- glassy Ge₀.₃₄Te₀.₃Se₀.₃₆: ML-DFT (r2SCAN) (remark: a learned potential made the glass) total dielectric constant (electronic + ionic) 15.3
- glassy C-Si-H (32 at.% Si and 8 at.% H, balance C, ρ = 2.788 g/cm³): ML-DFT (r2SCAN) (remark: a learned potential made the glass) total dielectric constant (electronic + ionic) 13.3
- glassy Y₀.₄₄Ti₀.₂₆Ge₀.₂₁La₀.₀₉O₁.₇₃₅: ML-DFT (r2SCAN) (remark: a learned potential made the glass) total dielectric constant (electronic + ionic) 18.3
- glassy Al₀.₄₂B₀.₃₁Na₀.₁₈Si₀.₀₉O₁.₃₆₅: ML-DFT (r2SCAN) (remark: a learned potential made the glass) total dielectric constant (electronic + ionic) 5.83
- glassy Hf₀.₅₄Al₀.₃Pb₀.₁₆O₁.₆₉: ML-DFT (r2SCAN) (remark: a learned potential made the glass) total dielectric constant (electronic + ionic) 16.9
- amorphous Si54Ba40Ga6 oxide: ML-DFT (r2SCAN) (remark: a learned potential made the glass) total dielectric constant (electronic + ionic) 9.5
- amorphous Ge45Te31Se24: ML-DFT (r2SCAN) (remark: a learned potential made the glass) total dielectric constant (electronic + ionic) 24.7
- glassy Ta₀.₅₈Sc₀.₂₈Zr₀.₁₄O₂.₁₅: ML-DFT (r2SCAN) (remark: a learned potential made the glass) total dielectric constant (electronic + ionic) 20.0
- glassy Zr₀.₃₇Hf₀.₃₅Y₀.₂₈O₁.₈₆: ML-DFT (r2SCAN) (remark: a learned potential made the glass) total dielectric constant (electronic + ionic) 21.1
- glassy Al₀.₆₆Sr₀.₂₂Y₀.₁₂O₁.₃₉: ML-DFT (r2SCAN) (remark: a learned potential made the glass) total dielectric constant (electronic + ionic) 10.3
- amorphous Fe92Nb8 oxide: ML-DFT (r2SCAN) (remark: a learned potential made the glass) total dielectric constant (electronic + ionic) 16.9
- glassy Zr₀.₇₉P₀.₂₁O₂.₁: ML-DFT (r2SCAN) (remark: a learned potential made the glass) total dielectric constant (electronic + ionic) 17.7
- glassy Zr₀.₉₃La₀.₀₇O₁.₉₆: ML-DFT (r2SCAN) (remark: a learned potential made the glass) total dielectric constant (electronic + ionic) 24.4
- amorphous Ti50Ta33Si10Y7 oxide: ML-DFT (r2SCAN) (remark: a learned potential made the glass) total dielectric constant (electronic + ionic) 20.6
- amorphous Te44La31Bi25 oxide: ML-DFT (r2SCAN) (remark: a learned potential made the glass) total dielectric constant (electronic + ionic) 19.3
- glassy magnesium hafnium oxynitride (Hf/(Mg+Hf) = 0.45, N/(N+O) = 0.16): ML-DFT (r2SCAN) (remark: a learned potential made the glass) total dielectric constant (electronic + ionic) 16.0
- amorphous Si88Al12 oxynitride with 47% N: ML-DFT (r2SCAN) (remark: a learned potential made the glass) total dielectric constant (electronic + ionic) 6.51
- glassy Al₀.₄₉Ta₀.₂₆Zr₀.₂₅O₁.₈₈₅: ML-DFT (r2SCAN) (remark: a learned potential made the glass) total dielectric constant (electronic + ionic) 14.8
- glassy Ta₀.₆₉Hf₀.₁₈La₀.₁₃O₂.₂₈: ML-DFT (r2SCAN) (remark: a learned potential made the glass) total dielectric constant (electronic + ionic) 19.2
- amorphous Mn61B39 oxide: ML-DFT (r2SCAN) (remark: a learned potential made the glass) total dielectric constant (electronic + ionic) 9.5
- amorphous Sb67Si33 oxide: ML-DFT (r2SCAN) (remark: a learned potential made the glass) total dielectric constant (electronic + ionic) 10.6
- glassy silicon lanthanum oxynitride (La/(Si+La) = 0.46, N/(N+O) = 0.38): ML-DFT (r2SCAN) (remark: a learned potential made the glass) total dielectric constant (electronic + ionic) 16.6
- glassy Al₀.₂₅Si₀.₁₅Te₀.₁₇Se₀.₄₃: ML-DFT (r2SCAN) (remark: a learned potential made the glass) total dielectric constant (electronic + ionic) 9.0
- glassy Ti₀.₄₂Si₀.₃₈Al₀.₂O₁.₉: ML-DFT (r2SCAN) (remark: a learned potential made the glass) total dielectric constant (electronic + ionic) 9.7
- glassy Ti₀.₅₂Al₀.₄₂Nb₀.₀₆O₁.₈₂: ML-DFT (r2SCAN) (remark: a learned potential made the glass) total dielectric constant (electronic + ionic) 19.1
- amorphous La55Fe45 oxide: ML-DFT (r2SCAN) (remark: a learned potential made the glass) total dielectric constant (electronic + ionic) 21.1
- glassy Si₀.₄₅Zn₀.₃₃K₀.₂₂O₁.₃₄: ML-DFT (r2SCAN) (remark: a learned potential made the glass) total dielectric constant (electronic + ionic) 6.87
- glassy Al₀.₅₆Te₀.₂₉Ta₀.₁₅O₁.₇₉₅: ML-DFT (r2SCAN) (remark: a learned potential made the glass) total dielectric constant (electronic + ionic) 12.2
- amorphous Ir40Al26Ni23Na11 oxide: ML-DFT (r2SCAN) (remark: a learned potential made the glass) total dielectric constant (electronic + ionic) 12.0
- amorphous Mg31Zn30Hf23As16 oxide: ML-DFT (r2SCAN) (remark: a learned potential made the glass) total dielectric constant (electronic + ionic) 13.4
- glassy Zr₀.₅₈Ge₀.₃₂As₀.₁: ML-DFT (r2SCAN) (remark: a learned potential made the glass) total dielectric constant (electronic + ionic) 18.4
- amorphous Hf65Si35 oxide: ML-DFT (r2SCAN) (remark: a learned potential made the glass) total dielectric constant (electronic + ionic) 12.0